Output of a DFT surrogate for possibly hypothetical materials (not calculations):

We ran ML-r2SCAN+rVV10 with HSE06 band edges on Cmc21 WP2(010) on Fm-3m CdF2(110) (remark: this method failed a lab check) and found that its φBn is 0.7 eV.
When Ag(001) on SrMoO3(110) (cubic perovskite structure) is calculated with ML-r2SCAN+rVV10 (remark: this method failed a lab check), the W_sep is 1.1 J/m^2.